Estimates, from a fitted model

Each compound, then its ML-estimated work function [eV]
P2SbCuTe6: 5.02
Pt3Ru2: 5.45
H8PbC6Cl4N4: 5.15
BaO6: 4.87
SrSn0.85Al0.15: 2.70
Co0.8Ir0.2: 4.73
CdYCs4F9: 4.08
MnSeS4: 4.99
Si0.9Ga0.1: 4.71
GaAlSe2: 5.32
Ga1.97O3Si0.03: 3.78
Sc1.96Al0.04O3: 3.91
BiSnTa2Te5: 4.78
SeTe2: 5.01
TbCo2Ge1.8Si0.2: 4.22
Be13Y2: 3.97
Ti2KO6: 4.44
RhCu2Cd2S12: 5.19
Sr0.92Cd0.08S: 3.65
CaGeMgN4Sr2: 3.36
FeTa3O6: 4.00
Ni3Re: 5.05
H6PdCl3CN: 5.18
AlAsS4: 5.43
K0.9Na0.1: 2.35
ErP3: 4.37
AuNa: 3.12
Pr2Si5Al2: 3.99
Ga3Te4: 4.41
Br0.2Cl0.8: 5.56
V0.8Sc0.2: 3.69
Ta2SiTe4: 4.44